{"formula": "InAs0.8125Sb0.1875/Zn0.4375Cd0.1875Mg0.375Se on Zn0.625Cd0.375Se(001)", "xc": "ML-HSE06 + SOC", "remark": "this method failed a lab check", "valence band lineup (InAs0.8125Sb0.1875 measured from Zn0.4375Cd0.1875Mg0.375Se) [eV]": 1.64}
{"formula": "SrAs2O6", "sg": "#5", "xc": "ML-DFT-r2SCAN", "mean linear CTE at 300 K [×10⁻⁶ K⁻¹]": 9.0}
{"formula": "Zr-terminated CaZrO3(010)/NiAl(110) interface", "xc": "ML-r²SCAN+rVV10", "remark": "this method failed a lab check", "work of interfacial separation per unit area [J/m2]": 1.34}
{"formula": "interface between Zr2Ni and O-terminated diamond(110)", "xc": "ML-DFT-r2SCAN", "γ_int [J/m2]": -4.42}
{"formula": "Ba3PtZn3(20-1)", "sg": "#12", "xc": "ML-DFT-r2SCAN", "WF [eV]": 2.16}
{"formula": "Ti5SbSe4", "sg": "#166", "xc": "ML-DFT-r2SCAN", "intrinsic resistivity at 300 K [μΩ-cm]": 105}
{"formula": "CdZnTe2(100) [zincblende (110)] with a Zr9S2(110) overlayer", "xc": "ML-r²SCAN+rVV10", "remark": "this method failed a lab check", "interface separation energy [J/m2]": 2.16}
{"formula": "Ba2Si2Te5(010)", "sg": "#33", "case": "from the bulk band edges", "xc": "ML-r²SCAN+rVV10", "ionization potential [eV]": 5.22}
{"formula": "Cd(0001)/single-layer TiS3", "xc": "ML-r²SCAN+rVV10", "Wad (unrelaxed) [J/m2]": 0.56}
{"formula": "MgZnHf2O6", "sg": "#146", "xc": "ML-DFT-r2SCAN", "static dielectric constant ε0": 17.8}
{"formula": "amorphous Ta0.56Pb0.39Nb0.05O1.91", "xc": "ML-DFT-r2SCAN", "remark": "a learned potential made the glass", "dielectric constant κ (static)": 21.2}
{"formula": "amorphous zirconium silicon oxynitride (Si/(Zr+Si) = 0.29, N/(N+O) = 0.22)", "xc": "ML-r²SCAN+rVV10", "remark": "a learned potential made the glass", "dens. [g/cm³]": 4.75}
{"formula": "Cu(001) on ZnAl2O4(001) (spinel structure)", "xc": "ML-r²SCAN+rVV10 with HSE06 band edges", "n-type Schottky barrier height [eV]": 2.42}
{"formula": "interface between Hf5Si3 and Si(111), with Be segregated at the interface", "xc": "ML-r²SCAN with HSE06 band edges", "remark": "this method failed a lab check", "n-type Schottky barrier height [eV]": 0.45}
{"formula": "amorphous SiO2/HfO2 with an oxide layer of 75% Bi and 25% Sr", "xc": "ML-DFT-r2SCAN", "remark": "a learned potential made the glass; this method failed a lab check; the HfO2 is largely crystalline", "threshold voltage shift [V]": -0.902}
{"formula": "Ti6VAl3", "sg": "P21/m", "xc": "ML-DFT-r2SCAN", "bulk modulus K [GPa]": 115}
{"formula": "CaLa3S4", "sg": "#221", "xc": "ML-DFT-r2SCAN", "intrinsic resistivity at 300 K [μΩ-cm]": 19.5}
{"formula": "Zn4GaAl", "sg": "#47", "xc": "ML-DFT-r2SCAN", "shear modulus G [GPa]": 19.4}
{"formula": "amorphous Ge0.14Si0.14Te0.72", "xc": "ML-r²SCAN+D3", "remark": "a learned potential made the glass", "formation energy [eV atom⁻¹]": 0.05}
{"formula": "In0.5625Ga0.4375As/Zn0.5625Cd0.4375Se on GaSb(001)", "xc": "ML-HSE06 + SOC", "remark": "this method failed a lab check", "valence band lineup (In0.5625Ga0.4375As measured from Zn0.5625Cd0.4375Se) [eV]": 0.76}
{"formula": "La3Y3Hf4Al", "sg": "P-3m1", "xc": "ML-DFT-r2SCAN", "bulk modulus K [GPa]": 51.0}
{"formula": "Hf5Ge3(10-10) contact to Bi2MgO6(110)", "xc": "ML-r²SCAN+rVV10 with HSE06 band edges", "remark": "this method failed a lab check", "n-type Schottky barrier height [eV]": -0.95}
{"formula": "LiBrO4·H2O", "sg": "C2/c", "xc": "ML-DFT-r2SCAN", "mh* [m_e]": 7.1}
{"formula": "MgAl2Se4", "sg": "#121", "xc": "ML-DFT-r2SCAN", "r2SCAN electronic dielectric constant": 5.04}